NbCr₂CO₆ [P-1] / ML-r²SCAN / Young's modulus 204 GPa
Ni₂Cu₉Zn₂Sr₄Sb₃ [Cm] / ML-r²SCAN / Young's modulus 69 GPa
PtCa₂Ge₂ [C2/m] / ML-r²SCAN / Young's modulus 102 GPa
CaYGa2Ge2Pt4 [P4/nmm] / ML-r²SCAN / Young's modulus 87 GPa
double perovskite UCaSr₂O₆ / ML-r2SCAN+rVV10 / Young's modulus 138 GPa
Cu₂IrLa₄ [C2/m] / ML-r²SCAN / Young's modulus 33 GPa
TiLiAgCl₆ [R-3] / ML-r2SCAN+rVV10 / Young's modulus 31 GPa
FeAlHO₄ [Pnma] / ML-r2SCAN+U / Young's modulus 254 GPa
La₇Te₄S₄ [P4₃32] / ML-r2SCAN+rVV10 / Young's modulus 79 GPa
Pu₂CeRb₂S₆ [C2/m] / ML-r2SCAN+rVV10 / Young's modulus 44 GPa
Y5Zr4CN8 [Imma] / ML-r²SCAN / Young's modulus 364 GPa
InSmO₃ [Cmcm] / ML-r2SCAN+U / Young's modulus 175 GPa
La2Be3SiNi4Pt5 [P4/nmm] / ML-r²SCAN / Young's modulus 171 GPa
InZr₄AsB₂ [P-6m2] / ML-r²SCAN / Young's modulus 197 GPa
Ho3Sc6ZnSnTe4 [P-6m2] / ML-r²SCAN / Young's modulus 104 GPa
Zr6Nb2Cr21N11 [I4mm] / ML-PBEsol / Young's modulus 358 GPa